* CuAcS2 (C2/m, #12): ML-r²SCAN vibrational frequency with the highest IR intensity 180 1/cm
* LiYbW2O8 (P2/c, #13): ML-r²SCAN vibrational frequency with the highest IR intensity 626 1/cm
* Mg12Al14O33 (I-4, #82): ML-r²SCAN vibrational frequency with the highest IR intensity 586 1/cm
* Li2BO2(OH) (Pnma, #62): ML-r²SCAN vibrational frequency with the highest IR intensity 2636 1/cm
* K2Hf(NH2)6 (R-3c, #167): ML-r²SCAN vibrational frequency with the highest IR intensity 516 1/cm
* LiTa3O8 (Ibam, #72): ML-r²SCAN vibrational frequency with the highest IR intensity 528 1/cm
* Mg3ScN3 (P63/mmc): ML-r²SCAN vibrational frequency with the highest IR intensity 398 1/cm
* Ca4Mo4RuPt3O24 (C2/c, #15): ML-r²SCAN vibrational frequency with the highest IR intensity 636 1/cm